Surrogate-model predictions

[ML-predicted r2SCAN+rVV10] tetragonal Y2BiO2 (001) on orthorhombic LaRh (001): work of separation W_sep = 2.2 J/m^2
[ML-predicted r2SCAN+rVV10] cubic TiW (111) [bcc (111)] on rhombohedral CaSnF6 (01-12) (remark: this method failed a lab check: work of separation): work of separation W_sep = 3.66 J/m^2
[ML-predicted r2SCAN+rVV10] MgWO4 (−111) (wolframite structure)/Os (0001) interface (remark: this method failed a lab check: a work of adhesion's change between two substrates): work of separation W_sep = 1.43 J/m^2
[ML-predicted r2SCAN+rVV10] tetragonal NbAs (001) on cubic LaMg2 (100): work of separation W_sep = 2.87 J/m^2
[ML-predicted r2SCAN+rVV10] tetragonal TiSb2 (101) on hexagonal PrBr3 (11-20) (remark: this method failed a lab check: work of separation): work of separation W_sep = 0.38 J/m^2
[ML-predicted r2SCAN+rVV10] P4/nmm TaMoN(001) on P41212 Ti5Si4(001): work of separation W_sep = 2.28 J/m^2
[ML-predicted r2SCAN+rVV10] hexagonal Sr (10-10) on cubic LuPd (111): work of separation W_sep = 1.77 J/m^2
[ML-predicted r2SCAN+rVV10] tetragonal MoSi2 (101) on cubic BaSnO3 (100) (remark: this method failed a lab check: work of separation): work of separation W_sep = 2.66 J/m^2
[ML-predicted r2SCAN+rVV10] C (0001) (graphite structure)/Nb (110) interface (remark: this method failed its lab check): work of separation W_sep = 1 J/m^2
[ML-predicted r2SCAN+rVV10] cubic Ca (110) on cubic Nb3Al2C (110): work of separation W_sep = 2.21 J/m^2
[ML-predicted r2SCAN+rVV10] HfSi (210) (FeB structure)/TiN (001) interface (remark: this method has passed no lab check, and failed one on pairs that react): work of separation W_sep = 1.73 J/m^2
[ML-predicted r2SCAN+rVV10] cubic YRh2 (111) on tetragonal MgF2 (101) (remark: this method failed a lab check: work of separation): work of separation W_sep = 1.1 J/m^2
[ML-predicted r2SCAN+rVV10] Fm-3m PtIn2(111) on I4/mcm Zr2Ni(110): work of separation W_sep = 2.76 J/m^2
[ML-predicted r2SCAN+rVV10] orthorhombic Nb3B4 (001) on tetragonal ZnP2 (001) (remark: this method failed a lab check: work of separation): work of separation W_sep = 2.09 J/m^2
[ML-predicted r2SCAN+rVV10] orthorhombic ScAlO3 (110) on rhombohedral ZnTiO3 (0001): work of separation W_sep = 1.77 J/m^2
[ML-predicted r2SCAN+rVV10] tetragonal Nb5Si3 (100) on tetragonal NbP (001): work of separation W_sep = 4.34 J/m^2